Estimates, from a fitted model

The ML-estimated band-gap energy of VRuO4 is 0.16 eV.
The ML-estimated band-gap energy of Ho0.64Er0.36PO4 is 8.11 eV.